Machine-learning estimates, not calculations

When MgCu₂(110) [Fd3̄m] on top of GaF₃(101̄4) [R3̄c] is calculated with ML-r2SCAN+rVV10 (remark: this method failed a lab check: work of separation), the ideal work of separation is 2.4 J m-2.
We ran ML-r2SCAN+rVV10 on ScB₂(0001) [P6/mmm] on top of Hf₂S(0001) [P6₃/mmc] and found that its ideal work of separation is 7.1 J m-2.
When Pb(001) on top of Sr-terminated SrSnO₃(010) (orthorhombic perovskite type) is calculated with ML-r2SCAN+rVV10 (remark: this method failed a lab check: a work of adhesion's change between two substrates), the ideal work of separation is 0.5 J m-2.
We ran ML-r2SCAN+rVV10 on CoAl(100) [Pm3̄m] on top of LaSeF(101̄2) [P6₃/mmc] (remark: this method failed a lab check: work of separation) and found that its ideal work of separation is 2.4 J m-2.
We ran ML-r2SCAN+rVV10 on TmN(100) [Fm3̄m] on top of MgH₂(110) [P4₂/mnm] and found that its ideal work of separation is 0.7 J m-2.
We ran ML-r2SCAN+rVV10 on YP(100) [Fm3̄m] on top of RbO(001) [Immm] (remark: this method failed a lab check: work of separation) and found that its ideal work of separation is 0.3 J m-2.
When CuZn(110) on top of NaTaO₃(001) (orthorhombic perovskite type) is calculated with ML-r2SCAN+rVV10 (remark: this method failed a lab check: a work of adhesion's change between two substrates), the ideal work of separation is 0.8 J m-2.
When GeAsSe(001) [Pnna] on top of TeO₃(011̄2) [R3̄c] is calculated with ML-r2SCAN+rVV10, the ideal work of separation is 0.9 J m-2.
We ran ML-r2SCAN+rVV10 on Fm-3m TaN(100) on I41/a HfGeO4(001) (remark: this method failed a lab check: work of separation) and found that its ideal work of separation is 1.8 J m-2.
When P63/mmc Ru(10-11) on Pm-3m Ti3AlN(110) is calculated with ML-r2SCAN+rVV10, the ideal work of separation is 5.5 J m-2.
We ran ML-r2SCAN+rVV10 on FeNi(101) [P4/mmm] on top of Ti(0001) [P6₃/mmc] and found that its ideal work of separation is 4.8 J m-2.
We ran ML-r2SCAN+rVV10 on CuGaO₂(112̄0) [R3̄m] on top of Li₂PdO₂(011) [Immm] and found that its ideal work of separation is 1.5 J m-2.